CaNbV2O8 (space group No. 164) was studied in ML-r2SCAN meta-GGA, where its T_MFA equals 330 K.